Formula & Space group & System & Theory & Remark & Result \\
\hline
Ni1 Rh1 Zn2 & #187 & - & ML-r²SCAN & - & shear modulus 66 GPa \\
amorphous Si27B32Mg21C20 at 2.525 g/cm³ & - & - & ML-r2SCAN+rVV10 & a learned potential made the glass & formation energy 0.14 eV/atom \\
a-Sc$_{0.56}$S$_{0.44}$ & - & - & ML-r2SCAN+rVV10 & a learned potential made the glass & formation energy -1.64 eV/atom \\
amorphous silicon gallium oxynitride (Ga/(Si+Ga) = 0.15, N/(N+O) = 0.34) & - & - & ML-r2SCAN+rVV10 & a learned potential made the glass & density 2.88 g/cm³ \\
Cu1 P5 Zr4 & #10 & - & ML-r2SCAN+rVV10 & - & formation energy -1.24 eV per atom \\
Ba4ZnO & Cmcm & O migration by the vacancy mechanism, path: the easiest & ML-r2SCAN on a learned potential's paths & - & migration barrier 1.78 eV \\
As3 Cu8 Li4 P1 Se16 & #31 & - & ML-r²SCAN & - & mean linear thermal expansion at 300 K 14.9 ppm/K \\
Ni4 Sb3 Sn1 Sr2 & #141 & - & ML-r²SCAN & - & shear modulus 35.4 GPa \\
C2/m CuAl(001) on Fm-3m CaO(100) & - & - & ML-r2SCAN+rVV10 with HSE06 band edges & this method failed a lab check & electron barrier 1.77 eV \\
Ba2 K2 Na4 O6 Ra1 & #164 & migration of the Ba vacancy, ion charge: 2, path: the easiest & ML-r2SCAN on a learned potential's paths & - & migration barrier 1.41 eV \\
Co7 Si6 Y4 & #229 & - & ML-r²SCAN & - & shear modulus 93 GPa \\
Na3SnF7 & Imma & - & ML-r2SCAN+rVV10 & - & bulk modulus 41.1 GPa \\